Rough figures, taken from calculations and perturbed at random

* silicon, single In atom replacing Si and the Ni interstitial side by side: approximate HSE06 complex binding energy with E_F at mid-gap 0.57 eV
* wurtzite GaN, Zn on Ga's site next to interstitial Li: approximate HSE06 binding energy of the 0 complex 0.7 eV